Ba9In8Ga4Ir12 in P1 was studied in ML-r2SCAN meta-GGA, where its bulk resistivity at room temperature equals 136 μΩ cm. Within ML-r2SCAN+rVV10, single-layer PdSe₂ in contact with PdTe₂ is found to have a Wad (unrelaxed) of 0.30 J/m2. Within ML-r2SCAN meta-GGA, hexagonal Nb2 Pr3 Si3 in P6₃/mcm, #193 (remark: 4f levels left out) is found to have a predicted band gap Eg of 0.00 eV. glassy Hf₀.₅₆La₀.₃₃Ti₀.₁₁O₁.₈₃₅ was studied in ML-r2SCAN+rVV10 (remark: a learned potential made the glass), where its gravimetric density equals 7.72 g/cc. HfAs2N6 in Fdd2 was studied in ML-r2SCAN and r2SCAN+rVV10, where its electronic dielectric constant equals 5.22. Within ML-r2SCAN meta-GGA, triclinic Al2 Ca1 Mg1 N6 Si2 in P1̄, #2 is found to have a hole effective mass of 1.99 m_e. Within ML-r2SCAN+rVV10 with HSE06 band edges, a SrHfO₃(010) [Pnma]/SrGa₂Te₄(010) [Cccm] stack is found to have a band offset VBM(SrHfO₃) − VBM(SrGa₂Te₄) of -2.48 eV. Within ML-r2SCAN meta-GGA, cubic La2 Ni6 Sn1 U1 Zn8 in Fm3̄m, #225 is found to have a shear modulus of 40.3 GPa. Within ML-r2SCAN meta-GGA, LuHfPd2 in P4/mmm is found to have a bulk resistivity at room temperature of 20.9 μΩ cm. Within ML-r2SCAN meta-GGA, tetragonal Ir1 Pt4 Zn5 in P4/mmm, #123 is found to have a predicted band gap Eg of 0.00 eV. trigonal As2 Sr3 in P3̄m1, #164 was studied in ML-r2SCAN meta-GGA, where its formation enthalpy equals -1.28 eV atom⁻¹. hexagonal C₁₅H₁₉CoO in P6̄2m, #189 was studied in ML-HSE06 hybrid DFT, where its electronic dielectric constant equals 2.80. Within ML-r2SCAN meta-GGA, tetragonal Ca1 Rh1 Sn5 in I4/mmm, #139 is found to have a bulk modulus B of 65 GPa. Pt in hcp Co at 500 K was studied in ML-r2SCAN meta-GGA, where its grain boundary segregation free energy equals -0.25 eV. Within ML-r2SCAN+rVV10, rhombohedral Sr1 Te1(101̄4) surface in R3̄m, #166 is found to have a surface energy σ of 0.43 J/m2. monoclinic Hg2 Zr1(011) surface in P2₁/m, #11 was studied in ML-r2SCAN meta-GGA, where its work function φ equals 4.19 eV. Within ML-r2SCAN+rVV10, a RbF(100) [Fm3̄m]/Mg₂Sn(111) [Fm3̄m] junction (remark: this method failed a lab check) is found to have a work of separation (WoS) of 0.63 J/m2. A single As ↔ Sr site swap in trigonal As1 Mn1 O6 Sr1 in P312, #149 (charge: 0) was studied in ML-r2SCAN+U, where its energy required to interchange two atoms on nearby lattice sites equals 5.00 eV. amorphous B69K22Ti9 oxide was studied in ML-r2SCAN+rVV10 (remark: a learned potential made the glass), where its Young modulus equals 31.3 GPa. trigonal Cs1 F6 Se1 Tl1 in P312, #149 was studied in ML-r2SCAN meta-GGA, where its formation enthalpy equals -2.10 eV atom⁻¹. monoclinic Gd3 N12 Sr1 V8 in P2/m, #10 was studied in ML-r2SCAN meta-GGA, where its formation enthalpy equals -1.37 eV atom⁻¹. rhombohedral As1 La2 Sb1 in R3̄m, #166 was studied in ML-HSE06 hybrid DFT, where its predicted band gap Eg equals 0.00 eV. single-layer Bi₂Te₃ in contact with In(001) was studied in ML-r2SCAN+rVV10, where its Wad (unrelaxed) equals 0.42 J/m2. a ScNi₂/CdSe(0001) Schottky junction was studied in ML-r2SCAN with HSE06 band edges (remark: this method failed a lab check), where its Schottky barrier Φn equals -0.56 eV. Within ML-r2SCAN+rVV10, amorphous Ge36Bi35La29 oxide (remark: a learned potential made the glass) is found to have a gravimetric density of 6.52 g/cc. tetragonal Ag2 Au2 Mg3 Mn2 Te1 in I4̄m2, #119 was studied in ML-r2SCAN meta-GGA, where its bulk resistivity at room temperature equals 20.8 μΩ cm. triclinic Cd1 K8 Mg3 Se16 Ti4(101) surface in P1̄, #2 was studied in ML-r2SCAN+rVV10, where its surface energy σ equals 0.34 J/m2. Within ML-r2SCAN+U, orthorhombic Mn1 Np1 O5 Sc1 in Pmn2₁, #31 (remark: without LO-TO splitting) is found to have an ω_max(Γ) of 683 1/cm. The (100) surface of Ge3Si in P-4m2 (from the bulk band edges) was studied in ML-HSE06 hybrid DFT, where its ionization potential (IP) equals 5.04 eV. a-Al₂O₃ with a largely disordered Ba₃Al metal gate was studied in ML-r2SCAN meta-GGA (remark: a learned potential made the glass), where its W_sep (unrelaxed) equals 2.70 J/m2. amorphous Hf42Ti40Y18 oxide was studied in ML-r2SCAN meta-GGA (remark: a learned potential made the glass), where its ε(0) equals 22.5. Sr3Hf30Si6Pt10Au6 in P-3m1 was studied in ML-r2SCAN meta-GGA, where its plasma frequency equals 2.11 eV.